Surrogate-model predictions

ML-predicted hybrid DFT (HSE06) predicts that a Cu dopant on a La site neighboring a La vacancy in hexagonal La<sub>2</sub>O<sub>3</sub> [No. 164] has an E<sub>b</sub> (isolated defects minus complex) for Fermi energy at the conduction band edge of -0.6 eV.
ML-predicted hybrid DFT (HSE06) gives Sb on Al's site next to a vacancy of Al in α-Al2O3 [R-3c] an E<sub>b</sub> (isolated defects minus complex) for neutral pair from neutral constituents of 8.47 eV.